Compound  Space group  Theory  Formation energy [eV per atom]
BeZn5Te3S3  P1  ML-HSE06  -0.8
monoclinic zinc orthotitanate  C2/c  ML-r²SCAN+U+rVV10  -2.4
orthorhombic MgNiCu  Imma  ML-r2SCAN  -0.1
tetragonal Li2Mg5S6  P42/nmc  ML-r²SCAN+rVV10  -1.6
trigonal CuMn2Se3  P3m1  ML-r²SCAN+rVV10  -0.6
Ca5P2As2  P42/nmc  ML-r²SCAN+rVV10  -1.4
triclinic Li5Fe3As2O10  P1  ML-r²SCAN+rVV10  -1.8
Mg8Pd2Au  Immm  ML-r2SCAN  -0.4